Cu(NO3)2 (P2_1/c, monoclinic), N/Cu site exchange, charge: 0; ML-r2SCAN+U; energy cost of swapping two nearby atoms: 4.0 eV
Ti3NSe3 (P2_1/m, monoclinic); ML-r²SCAN; E_form: -1.4 eV/atom
Y2Ru2In (Cmmm, orthorhombic); ML-r²SCAN; predicted bandgap: 0.0 eV
ordered Hf2.5Ti2.5S (C2/m, monoclinic), (20-1) slab; ML-r²SCAN; WF: 3.8 eV
La6Ni3Au2 (P6_3mc, hexagonal); ML-r²SCAN; predicted bandgap: 0.0 eV
Rb3Ca(CO3)(PO4) (Cmc2_1, orthorhombic); ML-r²SCAN; effective mass of holes: 16 m_e
PbMo on amorphous SiO2; ML-r²SCAN (remark: a learned potential made the glass); rigid work of separation: 0.1 J m⁻²
Y(0001) on TaN-terminated Ta2N(10−11); ML-r2SCAN+rVV10 (remark: this method failed a lab check); ideal work of separation: 3.1 J m⁻²
cubic GaSb(111)A/orthorhombic LaFeO3(110) junction, fit 3; ML-r2SCAN+rVV10 (remark: this method failed a lab check); ideal work of separation: 1.0 J m⁻²
In4AsP3 (P-43m), interstitial H; an ML model of the study of a defect (r2SCAN+rVV10, against HSE06's band edges) (remark: further charges may be stable); defect formation energy (DFE) with EF at the center of the band gap, under defect-favoring growth conditions: 1.5 eV
amorphous La0.52Ca0.48O1.26; ML-r2SCAN+rVV10 (remark: a learned potential made the glass); mass density: 4.8 g/cm3
1L Bi2Se3 in contact with Ag(110); ML-r2SCAN+rVV10; unrelaxed W_sep: 0.8 J m⁻²
CaNa3Ag2P2 (Pm); ML-r²SCAN; E_form: -0.5 eV/atom
NdRhSi3 (I4mm, tetragonal); ML-r²SCAN; rigidity modulus: 64 GPa
CuZn(110) on CeO2(111) (fluorite structure); ML-r2SCAN+rVV10 with HSE06 band edges; electron barrier height: 0.8 eV
sodalite-type Li4Be3(PO4)3Br, native oxygen interstitial; ML-HSE (remark: further charges may be stable); (-/0) charge transition level above the VBM: 4.1 eV
BL In2Te5 (SG #15); ML-r2SCAN+rVV10 (remark: this method failed a lab check); W_sep: 0.28 J m⁻²
amorphous Ga0.22As0.17Se0.5S0.11; an ML model of a learned potential; mass density: 4.3 g/cm3
amorphous Si0.78Al0.14Hf0.08O1.93; ML-r²SCAN (remark: a learned potential made the glass); dielectric constant κ (static): 4.7
ScTiVF6 (P312, trigonal); ML-r2SCAN+U and HSE06; static relative permittivity: 6.3
CaLu2HfSe6 (C2/m, monoclinic); ML-r2SCAN and r2SCAN+rVV10; static relative permittivity: 16
β-Al1.25In0.25Ga0.5O3/β-Al1.5In0.25Ga0.25O3 interface, (010) orientation, at the in-plane lattice constant of β-Al0.5Ga1.5O3; an ML model of a dielectric-dependent hybrid with spin–orbit coupling (remark: this method failed a lab check); CBO (β-Al1.5In0.25Ga0.25O3 relative to β-Al1.25In0.25Ga0.5O3): 0.2 eV
amorphous Si67Al33 oxynitride with 20% N; ML-r²SCAN (remark: a learned potential made the glass); predicted band gap Eg including band-tail states: 3.9 eV
BVO4 (I4_1/a, tetragonal), (112) slab, from the bulk band edges; ML-HSE; ionization potential: 9.3 eV